Machine-learning estimates, not calculations

According to ML-estimated r2SCAN+rVV10, monoclinic Ga2O3(100)/tetragonal ZnSnP2(101) has a work of interfacial separation of 0.6 J/m2.
At the ML-estimated r2SCAN+rVV10 level, P21/c MoO2(100) on P-6m2 WC(10-10) shows a work of interfacial separation of 2.1 J/m2.
According to ML-estimated r2SCAN+rVV10, delafossite PtCoO2(01-12)/fcc Pb(100) has a work of interfacial separation of 1.4 J/m2.
At the ML-estimated r2SCAN+rVV10 level, orthorhombic Ca3GeO(121)/cubic Cu3TaS4(110) shows a work of interfacial separation of 1.5 J/m2.
According to ML-estimated r2SCAN+rVV10, Pm-3m Ti3InN(100) on Fm-3m ThN(100) has a work of interfacial separation of 2.3 J/m2.
At the ML-estimated r2SCAN+rVV10 level, TiSi2(021) (Cmcm)/orthorhombic HfTe5(010) shows a work of interfacial separation of 0.6 J/m2.
According to ML-estimated r2SCAN+rVV10, the interface between Be(0001) and KCl(110) (rock salt structure) (remark: this method failed a lab check: a work of adhesion's change between two substrates) has a work of separation (WoS) of 0.4 J/m2.
At the ML-estimated r2SCAN+rVV10 level, trigonal BiPO4(0001)/hexagonal LaSeF(0001) shows a work of interfacial separation of 1.4 J/m2.
At the ML-estimated r2SCAN+rVV10 level, the interface between Al(001) and Si-terminated Ti3SiC2(0001) (312 MAX structure) (remark: this method has passed no lab check, and failed one on pairs that react) shows a work of separation (WoS) of 2.3 J/m2.
According to ML-estimated r2SCAN+rVV10, Pm-3m YMg(110) on Pm-3m ZrIr3(111) has a work of interfacial separation of 3.5 J/m2.
According to ML-estimated r2SCAN+rVV10, orthorhombic ScGe2(010)/cubic SrTiO3(100) (remark: this method failed a lab check: work of separation) has a work of interfacial separation of 2.5 J/m2.
According to ML-estimated r2SCAN+rVV10, hexagonal Li3P(0001)/tetragonal KAlF4(001) has a work of interfacial separation of 0.6 J/m2.
According to ML-estimated r2SCAN+rVV10, Fm-3m Co2MnGa(110) on C2/m TaAs2(20-1) has a work of interfacial separation of 2.8 J/m2.
According to ML-estimated r2SCAN+rVV10, orthorhombic Ca3VN3(001)/hexagonal BN(0001) has a work of interfacial separation of 0.4 J/m2.
At the ML-estimated r2SCAN+rVV10 level, rhombohedral AlF3(10-14)/tetragonal CaO2(001) shows a work of interfacial separation of 0.5 J/m2.
According to ML-estimated r2SCAN+rVV10, hexagonal MoC(10-10)/orthorhombic Ag2SO4(111) (remark: this method failed a lab check: work of separation) has a work of interfacial separation of 1.3 J/m2.
At the ML-estimated r2SCAN+rVV10 level, hexagonal SrPd5(10-10)/trigonal HfTe2(0001) shows a work of interfacial separation of 1.3 J/m2.
At the ML-estimated r2SCAN+rVV10 level, fcc Ni(111)/cubic GaSb(110) (remark: this method failed a lab check: work of separation) shows a work of interfacial separation of 2.2 J/m2.
According to ML-estimated r2SCAN+rVV10, Pm-3m Ti3AlN(110) on P63/mmc SrAgP(10-10) (remark: this method failed a lab check: work of separation) has a work of interfacial separation of 2.2 J/m2.
According to ML-estimated r2SCAN+rVV10, Pm-3m HfRu(110) on Fd-3m TiW(100) [bcc (100)] has a work of interfacial separation of 4.2 J/m2.
According to ML-estimated r2SCAN+rVV10, tetragonal MnPd(101)/orthorhombic LiC(112) (remark: this method failed a lab check: work of separation) has a work of interfacial separation of 1.3 J/m2.
At the ML-estimated r2SCAN+rVV10 level, hexagonal NbB2(0001)/orthorhombic CoGe2(110) shows a work of interfacial separation of 4.3 J/m2.
According to ML-estimated r2SCAN+rVV10, cubic V3Ge(110)/cubic ZrOS(110) (remark: this method failed a lab check: work of separation) has a work of interfacial separation of 2.7 J/m2.
According to ML-estimated r2SCAN+rVV10, Fm-3m TbTe(100) on P63/mmc ZrNi3(0001) has a work of interfacial separation of 2 J/m2.